Output of a DFT surrogate:

Zr₂CAs (#194) | ML-r²SCAN+rVV10, from the Fermi surface | mean plasma frequency 4.37 eV
FeCu₄Pr (#51) | ML-DFT-r2SCAN | plasma frequency 2.89 eV
Pa10Au3Te3 (P-62m) | ML-DFT-r2SCAN | plasma frequency 1.91 eV
Mo₈Mg₃C₇ (#191) | ML-DFT-r2SCAN | plasma frequency 3.16 eV
Rh₆Pt₂Pd₂AlHf (#189) | ML-DFT-r2SCAN | plasma frequency 3.80 eV
MoNiPd4 (P2/m) | ML-DFT-r2SCAN | plasma frequency 4.83 eV
Sn₉Y₂Ca (#123) | ML-DFT-r2SCAN | plasma frequency 6.19 eV
AgAs₆ (#148) | ML-DFT-r2SCAN | plasma frequency 3.21 eV
ordered Gd₂Sc₂InSb₁.₅P₁.₅ (#166) | ML-r²SCAN+rVV10, from the Fermi surface | mean plasma frequency 2.41 eV
Pb3PN (Cmcm) | ML-DFT-r2SCAN | plasma energy ħω_p (r2SCAN) 2.78 eV
FeTiNb (#74) | ML-DFT-r2SCAN | plasma frequency 3.04 eV
Al3Co8Sn2Ge3Pd4Rh4 (Amm2) | ML-DFT-r2SCAN | plasma frequency 2.72 eV
PdFe₂N (#65) | ML-DFT-r2SCAN | plasma frequency 3.53 eV
V₂YLaGe₂C (#139) | ML-DFT-r2SCAN | plasma frequency 1.96 eV
Al3In2GaRh (Imma) | ML-DFT-r2SCAN | plasma frequency 5.06 eV
Pd₄Ca₂Si₃ (#64) | ML-DFT-r2SCAN | plasma frequency 3.80 eV
Zr3Mn11P7 (P-3) | ML-DFT-r2SCAN | plasma frequency 1.43 eV
SnTi₉Si₂C₆ (#164) | ML-DFT-r2SCAN | plasma frequency 3.38 eV
Zn₃Mg₂Ge (#194) | ML-DFT-r2SCAN | plasma frequency 5.82 eV
ZnOs₂PtSr (#44) | ML-DFT-r2SCAN | plasma frequency 3.82 eV
InTaSb₄ (#8) | ML-DFT-r2SCAN | plasma frequency 1.34 eV
IrRuYN₂ (#119) | ML-DFT-r2SCAN | plasma frequency 4.75 eV
Ba2Cu2Sn2As6P (P-6m2) | ML-DFT-r2SCAN | plasma frequency 3.51 eV
InAu₃Rb₃ (#12) | ML-DFT-r2SCAN | plasma frequency 2.26 eV
Sn₆Fe₆Cu (#191) | ML-DFT-r2SCAN | plasma frequency 2.69 eV
GaPd₂Sr₈ (#8) | ML-DFT-r2SCAN | plasma frequency 1.67 eV
Pd₂Sc₇S₂ (#44) | ML-DFT-r2SCAN | plasma frequency 2.07 eV
Hf3NiIr2RhAl2 (Amm2) | ML-DFT-r2SCAN | plasma frequency 3.29 eV
MoW₂Si (#131) | ML-DFT-r2SCAN | plasma frequency 5.48 eV
Pd₆Ca₂Se₂P₃ (#139) | ML-DFT-r2SCAN | plasma frequency 3.31 eV
Al₈Fe₄Er (#139) | ML-DFT-r2SCAN | plasma frequency 3.87 eV
SnBiIn (C2/m) | ML-r²SCAN+rVV10 | plasma frequency 6.49 eV